* amorphous Sb45Se43As12: ML-r²SCAN (remark: a learned potential made the glass) static k value 29.9
* amorphous Y75Sr13Si12 oxynitride with 21% N: ML-r²SCAN (remark: a learned potential made the glass) static k value 17.9
* amorphous In38Sn37Y25 oxide: ML-r²SCAN (remark: a learned potential made the glass) static k value 16.2
* amorphous Sb36S26Te38: ML-r²SCAN (remark: a learned potential made the glass) static k value 37.4